compound  symmetry  case  theory  remark  transition level above valence band (0/-1) [eV]
Ca3Ga2N4  C2/c, #15  substitutional magnesium on the gallium site (Mg_Ga)  ML-DFT-HSE06  further charges may be stable  0.24
AgAlGe2O6  C2/c, #15  substitutional magnesium on the aluminum site (Mg_Al)  ML-r²SCAN with HSE06 band edges  further charges may be stable  1.51
triclinic CaSi2O5  -  substitutional iron on the calcium site (Fe_Ca)  ML-DD-RSH-CAM  further charges may be stable  6.56
Li2O2  P63/mmc  interstitial H  ML-DFT-HSE06  further charges may be stable  1.19